Machine-learning estimates, not calculations

Task: estimate the estimated r²SCAN+rVV10 result for cubic Au(100) deposited on monoclinic MoO2(010).
Answer: separation work 0.67 J/m²

Task: estimate the estimated r²SCAN+rVV10 result for orthorhombic SrCaSi(100) deposited on cubic SrS(100).
Answer: separation work 0.68 J/m²

Task: estimate the estimated r²SCAN+rVV10 result for P3121 AlPO4(0001) on P-3m1 HfS2(0001).
Answer: separation work 0.19 J/m²

Task: estimate the estimated r²SCAN+rVV10 result for cubic PtIn2(111) deposited on hexagonal WC(10-11).
Answer: separation work 2.69 J/m²

Q: What does estimated r²SCAN+rVV10 give for orthorhombic NiGe(001) deposited on tetragonal TiGa3(001)?
A: The separation work is 2.61 J/m².

Task: estimate the estimated r²SCAN+rVV10 result for hexagonal ScB2(0001) deposited on tetragonal HfO2(101) (remark: this method failed a lab check: work of separation).
Answer: separation work 2.13 J/m²

Q: What does estimated r²SCAN+rVV10 give for cubic CuAu3(110) deposited on orthorhombic ZrPtGe(001)?
A: The separation work is 2.86 J/m².

Q: What does estimated r²SCAN+rVV10 give for the interface between Pt(001) and CaCO3(10−14) (calcite type) (remark: this method failed a lab check: a work of adhesion's change between two substrates)?
A: The ideal work of separation (W_sep) is 0.78 J/m².

Q: What does estimated r²SCAN+rVV10 give for hexagonal Nb2AlC(0001) deposited on tetragonal Pa(110)?
A: The separation work is 4.22 J/m².

Task: estimate the estimated r²SCAN+rVV10 result for tetragonal Sn(110) deposited on rhombohedral NaInSe2(01-12) (remark: this method failed a lab check: work of separation).
Answer: separation work 0.5 J/m²

Q: What does estimated r²SCAN+rVV10 give for cubic Ti3AlC(100) deposited on tetragonal Ca2ZnN2(001) (remark: this method failed a lab check: work of separation)?
A: The separation work is 2.04 J/m².

Q: What does estimated r²SCAN+rVV10 give for the interface between Ce(111) and Al-terminated Ta2AlC(0001) (211 MAX type) (remark: this method has passed no lab check, and failed one on pairs that react)?
A: The ideal work of separation (W_sep) is 2.8 J/m².

Q: What does estimated r²SCAN+rVV10 give for the interface between Au(001) and LiGaO2(100) (β-NaFeO2 type) (remark: this method failed a lab check: a work of adhesion's change between two substrates)?
A: The ideal work of separation (W_sep) is 1.37 J/m².

Task: estimate the estimated r²SCAN+rVV10 result for cubic ZrRu(110) deposited on monoclinic GdNbO4(110) (remark: this method failed a lab check: work of separation).
Answer: separation work 1.95 J/m²

Q: What does estimated r²SCAN+rVV10 give for Pm-3m LaPd3(111) on Fd-3m LaNi2(111)?
A: The separation work is 2.31 J/m².

Q: What does estimated r²SCAN+rVV10 give for tetragonal Ta5Ge3(110) deposited on cubic HoTl(100)?
A: The separation work is 3.42 J/m².

Task: estimate the estimated r²SCAN+rVV10 result for Pmn21 Cu3PSe4(010) on C2/c BiVO4(110).
Answer: separation work 0.34 J/m²

Q: What does estimated r²SCAN+rVV10 give for hexagonal Ru(10-10) deposited on tetragonal TiSb2(110)?
A: The separation work is 3.59 J/m².

Q: What does estimated r²SCAN+rVV10 give for hexagonal Re(10-10) deposited on tetragonal BaTiO3(210) (remark: this method failed a lab check: work of separation)?
A: The separation work is 2.2 J/m².

Q: What does estimated r²SCAN+rVV10 give for P63/mmc Ru(10-11) on P63/mmc Zr(10-10)?
A: The separation work is 5.22 J/m².

Task: estimate the estimated r²SCAN+rVV10 result for TiSi2(001) [Fddd] deposited on cubic Li(100).
Answer: separation work 1.6 J/m²

Q: What does estimated r²SCAN+rVV10 give for rhombohedral BaSnF6(10-10) deposited on cubic SrSe(100)?
A: The separation work is 0.35 J/m².

Task: estimate the estimated r²SCAN+rVV10 result for Pm-3m NdB6(111) on P6222 NbGe2(0001).
Answer: separation work 2.27 J/m²

Q: What does estimated r²SCAN+rVV10 give for Fm-3m Cs2SnCl6(100) on P-1 HfZrO4(001) [baddeleyite (001)]?
A: The separation work is 0.33 J/m².

Q: What does estimated r²SCAN+rVV10 give for hexagonal Os(0001) deposited on tetragonal LaCuOSe(100) (remark: this method failed a lab check: work of separation)?
A: The separation work is 1.88 J/m².

Q: What does estimated r²SCAN+rVV10 give for tetragonal V5Si3(110) deposited on cubic Al(111)?
A: The separation work is 3.28 J/m².

Q: What does estimated r²SCAN+rVV10 give for I4/mcm KInTe2(110) on P-3m1 MgBe2N2(10-11)?
A: The separation work is 0.37 J/m².

Q: What does estimated r²SCAN+rVV10 give for tetragonal NbPd3(101) deposited on tetragonal Pt3Ge(101)?
A: The separation work is 4.65 J/m².

Q: What does estimated r²SCAN+rVV10 give for Im-3m Mo(111) on P63/mmc Zr2InN(0001)?
A: The separation work is 3.86 J/m².

Q: What does estimated r²SCAN+rVV10 give for rhombohedral PdCoO2(0001) deposited on cubic NdPdBi(110) (remark: this method failed a lab check: work of separation)?
A: The separation work is 3.45 J/m².

Q: What does estimated r²SCAN+rVV10 give for trigonal Ni2In3(10-10) deposited on orthorhombic Sr2Sn(001) (remark: this method failed a lab check: work of separation)?
A: The separation work is 1.67 J/m².

Task: estimate the estimated r²SCAN+rVV10 result for hexagonal TiB2(0001) deposited on trigonal Mg4Ta2O9(0001) (remark: this method failed a lab check: work of separation).
Answer: separation work 2.68 J/m²